Surrogate-model predictions

Compound	Method	Remark	Work of separation [J/m²]
Fm-3m Ir(110) on Pm-3m Ni3Si(110)	ML-r²SCAN+rVV10	-	5.6
Fm-3m PtIn2(110) on P-3m1 SnS2(0001)	ML-r²SCAN+rVV10	this method failed a lab check: work of separation	0.6